| compound | symmetry | theory | result |
|---|---|---|---|
| trigonal NdYSc₂O₆ | P3, #143 | ML-HSE06 hybrid DFT | electronic part of the relative permittivity (εel) 4.08 |
| monoclinic Sr₄Sn₅Si₄O₂₂ | C2/m, #12 | ML-r2SCAN meta-GGA | electronic part of the relative permittivity (εel) 3.14 |
| monoclinic KCO₂N₅ | P2₁/c, #14 | ML-r2SCAN meta-GGA | high-frequency dielectric constant ε∞ (r2SCAN) 2.52 |
| BaBi2O6 | P-31m | ML-r2SCAN meta-GGA | electronic part of the relative permittivity (εel) 4.00 |
| trigonal KNaCo₂O₄ | P3̄1m, #162 | ML-HSE06 hybrid DFT | electronic part of the relative permittivity (εel) 4.37 |
| triclinic K₇SmIrTa₇O₂₄ | P1, #1 | ML-HSE06 hybrid DFT | electronic part of the relative permittivity (εel) 4.69 |
| cubic AgAl₅S₈ | F4̄3m, #216 | ML-HSE06 hybrid DFT | electronic part of the relative permittivity (εel) 5.70 |
| monoclinic K₂Y₂HfSe₆ | C2/m, #12 | ML-r2SCAN meta-GGA | high-frequency dielectric constant ε∞ (r2SCAN) 5.38 |
| triclinic LiZn₃Ga₃Te₄S₄ | P1̄, #2 | ML-r2SCAN meta-GGA | high-frequency dielectric constant ε∞ (r2SCAN) 6.61 |
| BaSn(AsO4)2 | C2/m | ML-HSE06 hybrid DFT | electronic part of the relative permittivity (εel) 2.92 |
| GdScH16C21O4 | P63cm | ML-HSE06 hybrid DFT | electronic part of the relative permittivity (εel) 3.01 |
| orthorhombic Sc₃HO₂S₂ | C222, #21 | ML-HSE06, on the structure from r2SCAN | ε∞ (HSE06) 5.69 |
| CuGeF6 | P-1 | ML-PBEsol+U | electronic part of the relative permittivity (εel) 2.50 |
| orthorhombic CaMn₂O₄ | Fddd, #70 | ML-HSE06 hybrid DFT | electronic part of the relative permittivity (εel) 4.16 |
| orthorhombic CaGe₂S₄ | Pnma, #62 | ML-r2SCANh | electronic part of the relative permittivity (εel) 5.48 |
| rhombohedral AgIn₃Te₅ | R3, #146 | ML-r2SCAN and r2SCAN+rVV10 | electronic part of the relative permittivity (εel) 9.4 |
| cubic MgCu₃Ga₂Sb₂O₁₂ | Pn3̄, #201 | ML-HSE06 hybrid DFT | electronic part of the relative permittivity (εel) 4.25 |
| tetragonal BaAg₂SiO₄ | I4̄2m, #121 | ML-HSE06 hybrid DFT | electronic part of the relative permittivity (εel) 3.72 |
| monoclinic CaBiO₃ | C2/m, #12 | ML-HSE06 hybrid DFT | electronic part of the relative permittivity (εel) 5.48 |
| tetragonal LiCuO | I4/mmm, #139 | ML-HSE06 hybrid DFT | electronic part of the relative permittivity (εel) 4.60 |
| tetragonal Y₂Pd₂O₅ | P4₂/m, #84 | ML-r2SCAN and r2SCAN+rVV10 | electronic part of the relative permittivity (εel) 6.39 |
| KNbS2 | P63/mmc | ML-r2SCAN meta-GGA | high-frequency dielectric constant ε∞ (r2SCAN) 10.6 |
| rhombohedral CsYO₂ | R3̄m, #166 | ML-r2SCAN meta-GGA | electronic part of the relative permittivity (εel) 3.81 |
| orthorhombic Sn₆AsH₃ | Cmc2₁, #36 | ML-HSEsol | electronic part of the relative permittivity (εel) 13.3 |